# Predictions of a model fitted to DFT for known or invented materials (not first-principles results)

Compound  Symmetry  Case  Method  Valence band maximum below the vacuum level [eV]
Cs4SnTa2O8  P-1  (-111) surface, from the bulk band edges  ML-HSE06  4.50
Ce4ZrO10  R-3m, #166  (01-18)-oriented surface, from the bulk band edges  ML-HSE06  6.88
Ba3S2MnO9  P-3m1, #164  (0001)-oriented surface, from the bulk band edges  ML-r2SCAN+U  3.41
Cd3SeS2  Fdd2, #43  (100)-oriented surface, from the bulk band edges  ML-r2SCAN  6.18
SnO2Se2Cl8  C2/c, #15  (100)-oriented surface, from the bulk band edges  ML-HSE06  8.02
CaB4Se7  Pmn21  (010) surface, from the bulk band edges  ML-HSE06  5.77
RhSbS3  P21/m, #11  (10-2)-oriented surface, from the bulk band edges  ML-HSE06  5.41
TaAsF6  R-3, #148  (01-12)-oriented surface, from the bulk band edges  ML-HSE06  7.38
TlInTe2  I4/mcm, #140  (101)-oriented surface, from the bulk band edges  ML-HSE06  5.00
ScAsTe  P213, #198  (310)-oriented surface, from the bulk band edges  ML-HSE06  5.20
NaCr3O8  C2/m, #12  (10-1)-oriented surface, from the bulk band edges  ML-r2SCAN+U  7.61
PoSeO3  P21/c, #14  (100)-oriented surface, from the bulk band edges  ML-r2SCAN  5.95
Sr3Te2S  P-3m1, #164  (10-11)-oriented surface, from the bulk band edges  ML-r2SCAN+rVV10  4.51
NiRuF6  R-3, #148  (0001)-oriented surface, from the bulk band edges  ML-r2SCAN+U  8.20
ScCSbO6  P-31c, #163  (10-12)-oriented surface, from the bulk band edges  ML-HSE06  8.88
BaO2  C2/m, #12  (001)-oriented surface, from the bulk band edges  ML-HSE06  5.16
Ca4B6O12Te  I-43m, #217  (110)-oriented surface, from the bulk band edges  ML-r2SCAN  5.93
Ba2HPbIO9  Pnma  (101) surface, from the bulk band edges  ML-r2SCAN  5.97
Al2MgO6  P42/mnm, #136  (201)-oriented surface, from the bulk band edges  ML-HSE06  7.75
Ba2Hg(BO3)2  Aea2, #41  (122)-oriented surface, from the bulk band edges  ML-r2SCAN  5.17
Sc3InS6  C2, #5  (100)-oriented surface, from the bulk band edges  ML-HSE06  6.53
Ca3MgPtO6  R-3c, #167  (11-20)-oriented surface, from the bulk band edges  ML-HSE06  4.57
LaNiTeO6  C2, #5  (10-3)-oriented surface, from the bulk band edges  ML-r2SCAN  6.19
RbMg4UCuTeSe6  P-1  (1-10) surface, from the bulk band edges  ML-HSE06  4.96
MgCd3Se4  I-42m  (001) surface, from the bulk band edges  ML-r2SCAN+rVV10  5.95
Mg30CoVO32  P4/mmm  (101) surface, from the bulk band edges  ML-HSE06  3.64
MgZrO3  R-3, #148  (01-12)-oriented surface, from the bulk band edges  ML-r2SCAN  6.29
Rb9La3ScSe21  Cmc21, #36  (010)-oriented surface, from the bulk band edges  ML-r2SCAN+rVV10  3.77
La3GaOSe5  Pnma  (100) surface, from the bulk band edges  ML-HSE06  5.81
Sr2RuF8  C2/m  (110) surface, from the bulk band edges  ML-r2SCAN  5.74
C16H17BrO4  P21  (101) surface, from the bulk band edges  ML-HSE06  6.40
K2CrF6  P63mc, #186  (10-12)-oriented surface, from the bulk band edges  ML-HSE06  9.18